Rough figures, taken from calculations and perturbed at random.

[approximate HSE] The energy of segregation to the interface from within Al0.25Ga0.75As for interfacial As-site Te in the Al0.25Ga0.75As/GaAs(001) heterostructure (impurity sheet density 1.56×10¹⁴ cm⁻²) is about 0.1 eV.
The ΔE_v (MoS2 relative to Cu3NbS4) that approximate r2SCAN+rVV10 with HSE06 band edges assigns to a film of rhombohedral MoS2(0001) on cubic Cu3NbS4(110) is -0.21 eV.
In the case of the O interstitial at the interface between Ge and the Si(001) substrate (impurity sheet density 1.69×10¹⁴ cm⁻²) (remark: a nearly equal site gives another shift), the interfacial segregation energy (Si bulk reference) from approximate HSE is -0.01 eV.
Density functional theory with approximate HSE puts the metastable (3+/2+) defect level above the top of the valence band for F on O's site next to a vacancy of O in rutile SnO2 (P42/mnm) at about 2.2 eV.
The approximate r2SCAN (Ansatz, on a learned potential's structure, coarse mesh) mean segregation energy ΔE_seg per point defect for a Σ19(331) boundary in rhodium with nitrogen occupying interstitial position 1 is -0.88 eV.
As for a lutetium substitutional on hafnium paired with an oxygen vacancy in monoclinic HfO2, the lowest energy found at a separation of 3.73 Å relative to the nearest-neighbor pair (charge state +1) with approximate r²SCAN comes out at about 0.38 eV.
If you need the interfacial segregation energy (Si bulk reference) for Na as an interstitial at the interface of Si0.5Ge0.5 on Si(110) (0.6×10¹⁴ per cm²) (remark: the alloy is an ordered stand-in), approximate r²SCAN gives -0.3 eV.
The value we adopt for the approximate HSE binding energy E_b for neutral defects (positive = bound) of the fluorine interstitial paired with the oxygen interstitial in 4H-SiC is 1.38 eV.
Here the ΔE_v (InOF relative to Zn2SnO4) for a film of orthorhombic InOF(101) on orthorhombic Zn2SnO4(100) [spinel (110)] is given by approximate r2SCAN+rVV10 with HSE06 band edges as -0.3 eV.
Question: For a carbon substitutional on silicon paired with the lithium interstitial in alpha-quartz SiO2 (remark: C_Si–Li_i can rearrange into a lower defect), what is the acceptor ionization energy (0/1-) in approximate PBE0? Answer: 6.29 eV.
